Machine-learning estimates, not calculations

estimated HSE run on monoclinic HfO2 (P21/c), interstitial Cu next to interstitial O finished: pairing energy (isolated defects minus complex) for Cu_i[2+] + O_i[2−] → (Cu_i-O_i)[0] = 1.48 eV